Estimates, from a fitted model

If I recall correctly, BSbO4 [Pbcn] has an ML-estimated Hill shear modulus of 61 GPa.
If I recall correctly, F has an ML-estimated Hill shear modulus of 2.7 GPa.